Learned estimates of DFT results for real and hypothetical materials (not simulated directly).

Calculations on In0.0625Ga0.9375Sb/GaAs0.625Sb0.375 on GaAs0.357Sb0.643(001) with ML-HSE06 + SOC (remark: this method failed a lab check) yield a conduction band offset ΔEc (positive if lower in In0.0625Ga0.9375Sb) of -0.5 eV.
With ML-HSE06 + SOC, we obtain for the junction between InP0.5As0.5 and Al0.0625In0.9375P, (001) orientation, at the in-plane lattice constant of InP (remark: this method failed a lab check) a conduction band offset ΔEc (positive if lower in InAs0.5P0.5) of 0.3 eV.
With ML-HSE06 + SOC, we obtain for the junction between Hg0.375Cd0.125Mg0.5Te and Zn0.1875Mg0.8125Se0.125Te0.875, (001) orientation, at the in-plane lattice constant of CdTe (remark: this method failed a lab check) a conduction band offset ΔEc (positive if lower in Hg0.375Cd0.125Mg0.5Te) of 0.8 eV.
With ML-HSE06 + SOC, we obtain for the junction between Al0.375Ga0.625As0.875P0.125 and In0.75Al0.25As0.0625P0.9375, (001) orientation, at the in-plane lattice constant of GaAs (remark: this method failed a lab check) a conduction band offset ΔEc (positive if lower in Al0.375Ga0.625As0.875P0.125) of -0.2 eV.